At the ML-r2SCAN+rVV10 level, amorphous Sn69Y31 oxynitride with 28% N (remark: a learned potential made the glass) shows a density of 6.16 g/cm³.
According to ML-r2SCAN+rVV10, a-Ag17Si36Sb47 (at.%) (remark: a learned potential made the glass) has a density of 5.84 g/cm³.
According to ML-r2SCAN+rVV10, a-In2O3–ZnO–GeO2 (51.5 mol% In2O3, 31.8 mol% ZnO, 16.7 mol% GeO2) (remark: a learned potential made the glass) has a density of 6.42 g/cm³.
According to ML-DFT (r2SCAN), Ti61Fe9Hf4B26 metallic glass (at.%) (remark: a learned potential made the glass) has a density of 5.37 g/cm³.